Estimates for ideal, clean interfaces

formula & theory & remark & work of separation [J/m2] \\
\hline
I41/amd CaCrO4(110) on P-3m1 La2O3(0001) & ML-r2SCAN+rVV10 & - & 0.6 \\
orthorhombic iron diselenide (010) grown on marcasite-type osmium diantimonide (010) & ML-r2SCAN+rVV10 & - & 0.8 \\
I222 Ag2BaSnSe4(010) on P63/mmc BaAgSb(0001) & ML-r2SCAN+rVV10 & - & 0.6 \\
chromium(110) on rock salt-structured hafnium carbide (001) & ML-r2SCAN+rVV10 & this method has passed no lab check, and failed one on pairs that react & 3.2 \\
tetragonal copper aluminum disulfide (110) grown on PuBr3-type dysprosium chloride (021) & ML-r2SCAN+rVV10 & - & 0.4 \\
tetragonal niobium tetratelluride (111) grown on hcp osmium(0001) & ML-r2SCAN+rVV10 & - & 2.5 \\
Cmcm NiB(010) on Pnma PtGe(001) & ML-r2SCAN+rVV10 & - & 2.2 \\
Pm-3m TmTl(110) on P63/mmc Tc(10-10) & ML-r2SCAN+rVV10 & - & 3.3 \\
tetragonal palladium sulfide (110) grown on cubic boron phosphide (110) & ML-r2SCAN+rVV10 & - & 1.4 \\
calcium(001) on ruthenium diboride-structured osmium diboride (210) & ML-r2SCAN+rVV10 & this method has passed no lab check, and failed one on pairs that react & 2.4 \\
Pnma Cr3C2(001) on Fm-3m LiH(100) & ML-r2SCAN+rVV10 & this method failed a lab check: work of separation & 2 \\
hexagonal Zr$_{5}$Al$_{3}$C(0001) grown on monoclinic arsenic telluride (001) & ML-r2SCAN+rVV10 & this method failed a lab check: work of separation & 2.9 \\
P63/mmc PtSn(10-10) on R-3m PtCoO2(01-12) & ML-r2SCAN+rVV10 & - & 1.5 \\
trigonal ThCu$_{2}$P$_{2}$(10-11) grown on rhombohedral calcium hexafluoroplatinate (01-12) & ML-r2SCAN+rVV10 & - & 1.6 \\
rock-salt PaAs(100) grown on cubic Pd$_{3}$Sn(111) & ML-r2SCAN+rVV10 & - & 2.4 \\
Sc(0001) on Li3PO4(110) (lithiophosphate structure) & ML-r2SCAN+rVV10 & this method failed a lab check: a work of adhesion's change between two substrates & 0.9 \\
orthorhombic trinickel boride (001) grown on CrB-type tantalum monoboride (010) & ML-r2SCAN+rVV10 & - & 5.8 \\
orthorhombic hafnium monosilicide (001) grown on rhombohedral NaInS$_{2}$(10-11) & ML-r2SCAN+rVV10 & this method failed a lab check: work of separation & 1.4 \\
β-Ta$_{2}$N(0001) grown on bcc molybdenum(100) & ML-r2SCAN+rVV10 & - & 5.6 \\
tetragonal Pt$_{3}$Ge(101) grown on cubic rubidium bromide (110) & ML-r2SCAN+rVV10 & this method failed a lab check: work of separation & 0.5 \\
tetragonal Ti$_{5}$Se$_{4}$(110) grown on rhombohedral NaScO$_{2}$(10-14) & ML-r2SCAN+rVV10 & this method failed a lab check: work of separation & 0.6 \\
Pbam Y4C5(010) on Fm-3m Rh(100) & ML-r2SCAN+rVV10 & - & 4.1 \\
rhombohedral Ti$_{5}$Al$_{2}$C$_{3}$(0001) grown on tetragonal zirconia(101) & ML-r2SCAN+rVV10 & this method failed a lab check: work of separation & 2.4 \\
hexagonal boron nitride (0001) grown on tetragonal nickel fluoride (110) & ML-r2SCAN+rVV10 & - & 0.3 \\